Machine-learning estimates, not calculations

| Formula | Space group | Case | Theory | Result |
|---|---|---|---|---|
| polar orthorhombic HfO2 | - | Sn at a Hf site beside Mg substituting for Hf | ML-estimated HSE06 | binding energy (positive if they attract) (Mg_Hf(+1) + Sn_Hf(0) → Mg_Hf–Sn_Hf(+1)) 0.43 eV |
| AlN | P63mc | mobile interstitial O in the +2 charge state, wurtzite | ML-HSE06 | energy barrier for diffusion (excluding formation) 2.39 eV |
| InP | F-43m | Al migration by the interstitial mechanism, zinc-blende, charge +3 | ML-HSE06 | migration enthalpy 1.48 eV |
| germanium | - | Br(Ge) diffusing via V(Ge) in the 0 charge state | ML-HSE06 | migration enthalpy 1.39 eV |